Neural-network predictions for real and hypothetical materials (not calculations).

[ML-DFT (r2SCAN)] monoclinic N2S3O2 (C2/c): high-frequency dielectric constant = 3.75
[ML-r2SCAN+U] rhombohedral MgTa2CuRu2O8 (R3c), Mg–Ta antisite pair, charge: 0: ΔE for site exchange of a nearby atom pair = 0.52 eV
[ML-r2SCAN with HSE06's shift] amorphous Ga24Sb23Se16S37 (remark: a learned potential made the glass; this method failed a lab check): predicted Tauc-plot optical bandgap = 1.18 eV
[ML-DFT (r2SCAN)] tetragonal Ag2HgAl2(114) (I4/mmm): electron work function = 4.34 eV